Estimates for ideal, clean interfaces

Q: What does ML-r²SCAN+rVV10 give for Fdd2 Y3Ge5(001) on Fm-3m TbAs(100)?
A: The ideal work of separation is 1.19 J/m^2.

Q: What does ML-r²SCAN+rVV10 give for Fm-3m DyH2(110) on R-3m KDyS2(10-14) (remark: this method failed a lab check: work of separation)?
A: The ideal work of separation is 0.9 J/m^2.

Q: What does ML-r²SCAN+rVV10 give for Bi(0001) [R-3m]/ZrN(100) [Fm-3m]?
A: The ideal work of separation is 0.91 J/m^2.

Task: estimate the ML-r²SCAN+rVV10 result for Ni5Ge3(100) [C2]/Fe(100) [Im-3m].
Answer: ideal work of separation 3.79 J/m^2

Task: estimate the ML-r²SCAN+rVV10 result for LaRh2(111) [Fd-3m]/CoSn2(100) [I4/mcm].
Answer: ideal work of separation 2.81 J/m^2

Task: estimate the ML-r²SCAN+rVV10 result for Cmcm TlI(001) on P4/mmm K2PtCl4(001).
Answer: ideal work of separation 0.26 J/m^2

Task: estimate the ML-r²SCAN+rVV10 result for Bi2Ru2O7(110) [Fd-3m]/Rb2TeCl6(110) [Fm-3m] (remark: this method failed a lab check: work of separation).
Answer: ideal work of separation 0.62 J/m^2

Task: estimate the ML-r²SCAN+rVV10 result for CuZn(110) on Ti2N(111) (anti-rutile structure) (remark: this method has passed no lab check, and failed one on pairs that react).
Answer: ideal work of separation 2.56 J/m^2

Task: estimate the ML-r²SCAN+rVV10 result for ZrB12(100) [Fm-3m]/Nb3Ge(100) [Pm-3n].
Answer: ideal work of separation 5.46 J/m^2

Q: What does ML-r²SCAN+rVV10 give for Cs2P3(111) [Fmmm]/KBrO3(11-20) [R3m]?
A: The ideal work of separation is 0.54 J/m^2.

Q: What does ML-r²SCAN+rVV10 give for Ir3Ge7(110) [Im-3m]/TiW(110) [Fd-3m] [bcc (110)]?
A: The ideal work of separation is 3.91 J/m^2.

Task: estimate the ML-r²SCAN+rVV10 result for Si(110) [Fd-3m]/BiOF(001) [P4/nmm].
Answer: ideal work of separation 1.04 J/m^2

Q: What does ML-r²SCAN+rVV10 give for NiSb(10-10) [P6_3/mmc]/LaAlO3(110) [Pm-3m] (remark: this method failed a lab check: work of separation)?
A: The ideal work of separation is 0.69 J/m^2.

Task: estimate the ML-r²SCAN+rVV10 result for MnO2(101) [P4_2/mnm]/CsO(010) [Immm].
Answer: ideal work of separation 1.05 J/m^2

Q: What does ML-r²SCAN+rVV10 give for MoSi2(101) [I4/mmm]/NbAs(001) [I4_1md]?
A: The ideal work of separation is 4.03 J/m^2.

Task: estimate the ML-r²SCAN+rVV10 result for Ti4O5(001) [I4/m]/Zr2Si(001) [I4/mcm].
Answer: ideal work of separation 3.29 J/m^2